According to ML-r2SCAN+rVV10 with HSE06 band edges, orthorhombic LaRh (010) on cubic ErNiSb (100) (remark: this method failed a lab check; 4f levels left out) has an electron injection barrier of 0.20 eV.
According to ML-r2SCAN+rVV10 with HSE06 band edges, cubic HoTe (100) on tetragonal Cu₂ZnSiTe₄ (001) (remark: this method failed a lab check; 4f levels left out) has an electron injection barrier of 0.20 eV.
According to ML-r2SCAN+rVV10 with HSE06 band edges, P63/mmc Ti2InN(0001) on I-42d CaGeN2(001) (remark: this method failed a lab check) has an electron injection barrier of 1.75 eV.
According to ML-r2SCAN+rVV10 with HSE06 band edges, orthorhombic ZrSi (010) on hexagonal CdS (0001)A (remark: this method failed a lab check) has an electron injection barrier of 0.33 eV.
At the ML-r2SCAN+rVV10 with HSE06 band edges level, Fm-3m Ca(110) on Pnma NaMgF3(010) (remark: this method failed a lab check) shows an electron injection barrier of 1.47 eV.
According to ML-r2SCAN+rVV10 with HSE06 band edges, AlB2-type YSi₂ (10-10) on triclinic In₄Sn₃O₁₂ (001) (remark: this method failed a lab check) has an electron injection barrier of -0.52 eV.
According to ML-r2SCAN+rVV10 with HSE06 band edges, rutile RuO₂ (101) on monoclinic LaTaO₄ (100) (remark: this method failed a lab check) has an electron injection barrier of 2.19 eV.
According to ML-r2SCAN+rVV10 with HSE06 band edges, β′-TaRu (101) on β-TeO₃ (0001) (remark: this method failed a lab check) has an electron injection barrier of -0.27 eV.
According to ML-r2SCAN+rVV10 with HSE06 band edges, Fm-3m Ag(111) on P3121 GeO2(10-10) (remark: this method failed a lab check) has an electron injection barrier of 2.19 eV.
At the ML-r2SCAN+rVV10 with HSE06 band edges level, Pm-3m NiAl(110) on R-3m AgScO2(0001) (remark: this method failed a lab check) shows an electron injection barrier of 2.64 eV.
At the ML-r2SCAN+rVV10 with HSE06 band edges level, Cmmm BiTi8O7(010) on P42/mnm SnO2(100) (remark: this method failed a lab check) shows an electron injection barrier of -0.58 eV.
At the ML-r2SCAN+rVV10 with HSE06 band edges level, cubic CoGa (110) on cubic SrTiO₃ (110) (remark: this method failed a lab check) shows an electron injection barrier of 0.20 eV.
According to ML-r2SCAN+rVV10 with HSE06 band edges, C49 ZrSi₂ (010) on rhombohedral BaSnF₆ (01-12) (remark: this method failed a lab check) has an electron injection barrier of 0.84 eV.
According to ML-r2SCAN+rVV10 with HSE06 band edges, P4/mmm MnGa(001) on Fm-3m LiH(100) (remark: this method failed a lab check) has an electron injection barrier of 0.86 eV.
At the ML-r2SCAN+rVV10 with HSE06 band edges level, body-centered tetragonal In (110) on monoclinic TiS₃ (001) (remark: this method failed a lab check) shows an electron injection barrier of 0.27 eV.
According to ML-r2SCAN+rVV10 with HSE06 band edges, tetragonal YSi₂ (001) on orthorhombic LaAsTe (001) (remark: this method failed a lab check) has an electron injection barrier of 0.10 eV.
At the ML-r2SCAN+rVV10 with HSE06 band edges level, cubic CoSi (110) on zinc-blende ZnO (110) (remark: this method failed a lab check) shows an electron injection barrier of -0.06 eV.
At the ML-r2SCAN+rVV10 with HSE06 band edges level, hexagonal Pr (0001) on tetragonal Cu₂ZnGeS₄ (001) (remark: this method failed a lab check; 4f levels left out) shows an electron injection barrier of 0.84 eV.
At the ML-r2SCAN+rVV10 with HSE06 band edges level, hexagonal Tb (0001) on rhombohedral LiRhO₂ (0001) (remark: this method failed a lab check; 4f levels left out) shows an electron injection barrier of 0.77 eV.
According to ML-r2SCAN+rVV10 with HSE06 band edges, hexagonal Zr (0001) on orthorhombic ZnGeN₂ (010) (remark: this method failed a lab check) has an electron injection barrier of 0.85 eV.
According to ML-r2SCAN+rVV10 with HSE06 band edges, cubic ScAs (100) on cubic CrN (100) (remark: this method failed a lab check) has an electron injection barrier of 0.59 eV.
According to ML-r2SCAN+rVV10 with HSE06 band edges, cubic Co₂MnSi (110) on orthorhombic InS (010), lattice match 2 (remark: this method failed a lab check) has an electron injection barrier of 0.64 eV.
At the ML-r2SCAN+rVV10 with HSE06 band edges level, hexagonal NdGa₂ (10-11) on hexagonal MoTe₂ (0001) (remark: this method failed a lab check; 4f levels left out) shows an electron injection barrier of 0.28 eV.
At the ML-r2SCAN+rVV10 with HSE06 band edges level, Fm-3m TiC(100) on Fm-3m PbS(100) (remark: this method failed a lab check) shows an electron injection barrier of 0.13 eV.